Ba4Sn2PbO10 [P2_1], V_Ba defect, under the most favorable growth conditions for the defect by ML-r²SCAN with HSE06 band edges (remark: further charges may be stable) -> formation energy with Fermi level in mid gap 2.93 eV
Nb4Fe4Si7 [I4/mmm], (100) surface plane by ML-r2SCAN meta-GGA -> adsorption energy of O by r2SCAN -1.91 eV
V4Ga2C [Fd-3m], (111) surface plane by ML-RPBE -> adsorption energy of O by RPBE -2.33 eV
RbCd4As3 [Pm] by ML-r²SCAN+rVV10 (remark: without LO-TO splitting) -> top optical phonon 200 cm⁻¹